A fitted model's guesses for possibly hypothetical materials:

With ML-HSE06 + spin-orbit coupling, we obtain for the junction between InSb and Al0.5625Ga0.4375As0.4375Sb0.5625, strained to InP (001) (remark: this method failed a lab check) a conduction band offset (second layer relative to the first layer) of 0.65 eV.
With ML-HSE06 + spin-orbit coupling, we obtain for the junction between Al0.3125In0.6875As and GaSb0.9375As0.0625, strained to MgSe (001) (remark: this method failed a lab check) a conduction band offset (second layer relative to the first layer) of 0.57 eV.
Calculations on the junction between Ga0.4375In0.5625As and InSb, strained to InP0.4375Sb0.5625 (001) with ML-HSE06 + spin-orbit coupling (remark: this method failed a lab check) yield a conduction band offset (second layer relative to the first layer) of 0.74 eV.
Calculations on the junction between Sn0.0625Ge0.9375 and Ge0.6875Si0.3125, strained to Si0.5Ge0.5 (001) with ML-HSE06 + spin-orbit coupling (remark: this method failed a lab check) yield a conduction band offset (second layer relative to the first layer) of -0.05 eV.